Surrogate-model predictions

film of Sm (0001) (P6$_3$/mmc) on NbSb$_2$ (20$\bar{1}$) (C2/m) by estimated r2SCAN+rVV10 → work of separation 2.4 J/m²
film of Fe$_3$O$_4$ (110) (Fd$\bar{3}$m) on MoC (10$\bar{1}$0) (P$\bar{6}$m2) by estimated r2SCAN+rVV10 → work of separation 3 J/m²
Cd (0001) on top of Si$_3$N$_4$ (10$\bar{1}$0) (α-silicon nitride type) by estimated r2SCAN+rVV10 (remark: this method failed its lab check) → work of separation 1.1 J/m²
film of ZrTe$_3$ (001) (P2$_1$/m) on V$_3$Sb (110) (Pm$\bar{3}$n) by estimated r2SCAN+rVV10 → work of separation 2.9 J/m²
Pm-3m ScAl3(110) on R-3c RhF3(10-14) by estimated r2SCAN+rVV10 (remark: this method failed a lab check: work of separation) → work of separation 4.6 J/m²
film of V$_2$GaC (0001) (P6$_3$/mmc) on Sc$_2$O$_2$S (0001) (P6$_3$/mmc) by estimated r2SCAN+rVV10 (remark: this method failed a lab check: work of separation) → work of separation 1.9 J/m²
film of Pt (111) (Fm$\bar{3}$m) on Er (10$\bar{1}$0) (P6$_3$/mmc) by estimated r2SCAN+rVV10 → work of separation 5.3 J/m²
film of NdScO$_3$ (001) (Pnma) on Cu$_3$TaSe$_4$ (110) (P$\bar{4}$3m) by estimated r2SCAN+rVV10 → work of separation 1 J/m²
film of BaPd (111) (Cmcm) on Ba$_2$ZnAs$_2$ (110) (Ibam) by estimated r2SCAN+rVV10 (remark: this method failed a lab check: work of separation) → work of separation 0.8 J/m²
film of KH (110) (Fm$\bar{3}$m) on Bi$_2$O$_2$Te (112) (I4/mmm) by estimated r2SCAN+rVV10 → work of separation 0.8 J/m²
P4/mmm BaNb4O6(100) on I4/mmm In(110) by estimated r2SCAN+rVV10 → work of separation 1.6 J/m²
Ce (111) on top of ruthenium diboride-structured OsB$_2$ (210) by estimated r2SCAN+rVV10 (remark: this method has passed no lab check, and failed one on pairs that react) → work of separation 3.8 J/m²
film of Ta (110) (Im$\bar{3}$m) on CuS$_2$ (110) (Pa$\bar{3}$) by estimated r2SCAN+rVV10 → work of separation 4.3 J/m²
film of Hf (10$\bar{1}$1) (P6$_3$/mmc) on Mg (10$\bar{1}$0) (P6$_3$/mmc) by estimated r2SCAN+rVV10 → work of separation 2.4 J/m²
Rh(001) on K-ended KMgF3(001) (cubic perovskite structure) by estimated r2SCAN+rVV10 (remark: this method failed a lab check: a work of adhesion's change between two substrates) → work of separation 0.4 J/m²
film of LaH$_2$ (111) (Fm$\bar{3}$m) on PtSn (10$\bar{1}$0) (P6$_3$/mmc) by estimated r2SCAN+rVV10 → work of separation 1.5 J/m²